formula	space group	functional	remark	result
interface of In0.5625Al0.4375As0.5P0.5 with Al0.625Ga0.375As0.6875Sb0.3125 grown on AlAs0.5Sb0.5(001)	-	ML-HSE06+SOC	this method failed a lab check	valence band offset Ev(In0.5625Al0.4375As0.5P0.5) − Ev(Al0.625Ga0.375As0.6875Sb0.3125) -0.4 eV
SnSi3S8	P-4	ML-r2SCAN+rVV10, quasi-harmonic to first order	-	r2SCAN-calculated average linear thermal expansivity at T = 300 K 10 ppm/°C
CdAl2SnO6	C2/m	ML-r2SCAN+rVV10	-	formation energy -2.5 eV atom⁻¹
BaLi2Al7B3N6O8	C222_1	ML-r2SCAN meta-GGA	-	ε∞ (r2SCAN) 3.2
YGa2 on top of 3C-SiC(110)	-	ML-r2SCAN with HSE06 band edges	this method failed a lab check	Schottky barrier Φn 0.7 eV
a-Si0.78Y0.22O1.519N0.247	-	ML-r2SCAN meta-GGA	a learned potential made the glass	ΔEf -2.8 eV atom⁻¹
Ni3Ga2(SO3)6	P2_1/c	ML-HSE06 hybrid DFT	-	predicted band-gap energy 4.6 eV
Ti2V3Mo4 (01-12)	P-3m1	ML-r2SCAN meta-GGA	-	work function Φ 4.1 eV
interface of InAlP (In content 37.5%) with ZnSe grown on AlP0.3125Sb0.6875(001)	-	ML-HSE06+SOC	this method failed a lab check	valence band offset Ev(In0.375Al0.625P) − Ev(ZnSe) 0.2 eV
Sb5In2O12	C2/m	ML-r2SCAN meta-GGA	-	formation energy -1.4 eV atom⁻¹
Au on top of Ga2AsP(001)	-	ML-r2SCAN meta-GGA	-	energy per unit interface area 0.6 J/m^2
Ti10Zn3Rh2C5	P63/mmc	ML-r2SCAN meta-GGA	-	formation energy -0.7 eV atom⁻¹